Surrogate-model predictions

ML-estimated HSE06 predicts that the F_O-Zn_Ti pair in anatase TiO2 has a binding energy (positive if they attract) (F_O(+1) + Zn_Ti(+1) → F_O–Zn_Ti(+2)) of 0.24 eV.